NbRu6Au5 in No. 65; ML-r2SCAN; smallest intraband plasma frequency: 3.45 eV
Fe2ZnGa3 in P4/mmm; ML-r2SCAN; smallest intraband plasma frequency: 2.30 eV
Sc3SiSb in No. 139; ML-r2SCAN; smallest intraband plasma frequency: 1.97 eV
LaMn4Co4 in No. 71; ML-r2SCAN; smallest intraband plasma frequency: 2.09 eV
La12AlFe2Co2Au in No. 189; ML-r2SCAN; smallest intraband plasma frequency: 1.52 eV
Co2NiZnN in No. 123; ML-r2SCAN; smallest intraband plasma frequency: 2.54 eV
Sc4Ir2FeCo in R-3m; ML-r2SCAN; smallest intraband plasma frequency: 3.18 eV
Ag3Se2 in No. 113; ML-r2SCAN; smallest intraband plasma frequency: 2.05 eV
Ca2MnIn3 in No. 194; ML-r2SCAN; smallest intraband plasma frequency: 2.59 eV
Ni9Ag2SnP2Pb in No. 63; ML-r2SCAN; smallest intraband plasma frequency: 2.43 eV
Sc3RhGa2AlGe2 in No. 38; ML-r2SCAN; smallest intraband plasma frequency: 2.53 eV
Nb4V4Cu2B13 in No. 99; ML-r2SCAN; smallest intraband plasma frequency: 2.20 eV
CdCoO2 in Cmmm; ML-r2SCAN; smallest intraband plasma frequency: 0.86 eV
Cs6InS4 in No. 186; ML-r2SCAN+rVV10; smallest intraband plasma frequency: 0.53 eV
Hf6MoNi2 in No. 189; ML-r2SCAN; smallest intraband plasma frequency: 2.22 eV
Lu4Ti8Ge8Pd5C4 in No. 36; ML-r2SCAN; smallest intraband plasma frequency: 0.91 eV
Fe6CoGa in No. 123; ML-r2SCAN; smallest intraband plasma frequency: 5.38 eV
V5Cu2 in No. 119; ML-r2SCAN; smallest intraband plasma frequency: 2.02 eV
CaTaZn2Ag3Au2 in No. 13; ML-r2SCAN; smallest intraband plasma frequency: 2.80 eV
SrPdCu3 in No. 107; ML-r2SCAN; smallest intraband plasma frequency: 4.40 eV
CaGd4Fe5 in P4/mmm; ML-r2SCAN; smallest intraband plasma frequency: 1.68 eV
La2Mg5In5 in No. 47; ML-r2SCAN; smallest intraband plasma frequency: 3.43 eV
Y4Pu6Zn3Pd2 in No. 65; ML-r2SCAN; smallest intraband plasma frequency: 1.05 eV
Y5Au2Sb in No. 140; ML-r2SCAN; smallest intraband plasma frequency: 1.92 eV
La2Co3PtSb4 in No. 115; ML-r2SCAN; smallest intraband plasma frequency: 2.32 eV
Mg10GaIn6 in P-31m; ML-r2SCAN; smallest intraband plasma frequency: 5.37 eV
CaDySc2S4 in No. 10; ML-r2SCAN; smallest intraband plasma frequency: 4.45 eV
CrSn12Ir3Au in No. 139; ML-r2SCAN; smallest intraband plasma frequency: 2.71 eV
BaPd9Ga3 in No. 12; ML-r2SCAN; smallest intraband plasma frequency: 3.39 eV
Ni6Te2P in No. 189; ML-r2SCAN; smallest intraband plasma frequency: 3.01 eV
UCo3Si2 in No. 12; ML-r2SCAN; smallest intraband plasma frequency: 1.32 eV
BaY14In7Si9 in No. 166; ML-r2SCAN; smallest intraband plasma frequency: 1.33 eV